Estimates, from a fitted model

Columns: ML-estimated atomic volume [Å³/atom]; ML-estimated polycrystalline bulk modulus [GPa]; ML-estimated Vickers hardness [gigapascals]; ML-estimated linear thermal expansion coefficient [ppm/K]
Cs$_2$W$_2$S$_3$O$_{16}$, 15.9 26 3.03 21.3
KGeNb2O6F, 14.5 76 6.6 9.9
Ce$_6$Zn$_{23}$Sb, 19.3 72 3.79 16.6
potassium cesium iridium chloride K1.9Cs0.1IrCl6, 26 16 1.04 34.5
Sr$_5$Au$_3$O$_9$F, 15.2 100 5.1 14.0
InPAg4O6 (Pbca), 14.0 90 2.96 12.3
Yb$_2$Tm$_3$MgAg$_3$Ge$_5$, 21 80 4.00 14.2
Rb6Mo2Pt3Se10, 31 18 1.34 26.4
LaGaGe$_2$O$_7$, 12.8 120 7.2 5.7
Eu4Cu3WO12, 12.2 150 8.2 8.5
Ti(RuGe)6 (P6/mmm), 14.6 200 9.5 9.1
Lu$_2$Si$_6$Ni, 16.5 120 8.7 10.5
BeFe$_2$O$_4$, 9.6 190 10.5 8.3
RbNiI3, 35 16 0.87 31.1
C6H2TiNI2Cl3 (P21/c), 20 11 1.78 25.0
Rb$_4$Zr$_2$Sb$_2$Se$_{15}$Pt$_6$, 27 27 1.63 19.6